Surrogate-model predictions for materials that may not exist

Task: estimate the ML-r²SCAN result for SrAu2Zn5 in Immm.
Answer: plasma frequency ωp 5.93 eV

Q: What does ML-r²SCAN give for TiFe40Zn7 in P-42m?
A: The plasma frequency ωp is 3.98 eV.

Q: What does ML-r²SCAN give for Ir3In4 in R-3m?
A: The plasma frequency ωp is 5.06 eV.

Q: What does ML-r²SCAN give for Sr6Mg2AlGe2 in P-3m1?
A: The plasma frequency ωp is 2.03 eV.

Q: What does ML-r²SCAN give for Sc2In4Ni12Te9 in P42/ncm?
A: The plasma frequency ωp is 2.30 eV.

Task: estimate the ML-r²SCAN result for Zn15Cu3SiPd15 in R-3.
Answer: plasma frequency ωp 5.46 eV

Q: What does ML-r²SCAN give for Hf3InB4Bi in P3m1?
A: The plasma frequency ωp is 4.34 eV.

Q: What does ML-r²SCAN give for Ru34AlO2 in P-3m1?
A: The plasma frequency ωp is 5.02 eV.

Task: estimate the ML-r²SCAN result for ErCoGe2 in Cmcm.
Answer: plasma frequency ωp 4.65 eV

Q: What does ML-r²SCAN give for Hf3TiC4 in R-3m?
A: The plasma frequency ωp is 3.50 eV.

Task: estimate the ML-r²SCAN result for YTi2MnAl3 in R3m.
Answer: plasma frequency ωp 2.15 eV

Task: estimate the ML-r2SCAN+rVV10, from the Fermi surface result for AlSbSe4 in P2/m.
Answer: average Drude plasma frequency 1.19 eV